crystal	symmetry	method	remark	total magnetic moment per atom [Bohr magnetons per atom]
Mg8B4Se3Br4O9	P-1	ML-PBEsol	-	0.00
triclinic HfZrSnO6	No. 2	ML-r2SCAN+rVV10	-	0.00
tetragonal Mn3Nb12V2Zn6Ni	No. 139	ML-r2SCAN	-	0.00
tetragonal Fe2PtB2	No. 141	ML-r2SCAN	-	0.40
HoSc4Co4Si5	P4/nmm	ML-PBEsol	4f moments left out	0.00
monoclinic VPtAl2	No. 9	ML-r2SCAN	-	0.00
monoclinic Y2H10Co2F4N2O6Na2	No. 15	ML-r2SCAN+rVV10	-	0.00
monoclinic SrGa2O4	No. 14	ML-r2SCAN	-	0.00
orthorhombic Sr2Cr3Co6PdO22	No. 35	ML-r2SCAN+U	-	0.00
CsPtTe3	Cc	ML-r2SCAN	-	0.00
rhombohedral C9H9NO5S	No. 146	ML-r2SCAN	-	0.00
Ni4Pd3Cu	R-3m	ML-r2SCAN	-	0.48